Learned estimates of DFT results for real and hypothetical materials (not simulated directly):

When the nitrogen–fluorine anti-site defect pair in Zr$_{4}$FN$_{3}$ (Pm-3m) (charge: 0) is calculated with ML-r2SCAN, the close anti-site pair energy is 0.06 eV.
When the mercury–zinc anti-site defect pair in ordered Hg$_{0.5}$Zn$_{0.5}$As$_{2}$ (Pc) (charge: 0) is calculated with ML-r2SCAN+rVV10, the close anti-site pair energy is 0.11 eV.
We ran ML-r2SCAN+rVV10 on the magnesium–zinc anti-site defect pair in ordered Mg$_{0.5}$Zn$_{0.5}$S (Pmn2$_{1}$) (charge: 0) and found that its close anti-site pair energy is -0.05 eV.
We ran ML-r2SCAN on the zirconium–tellurium anti-site defect pair in La$_{2}$ZrTe$_{5}$ (Pnma) (charge: 0) and found that its close anti-site pair energy is 4.25 eV.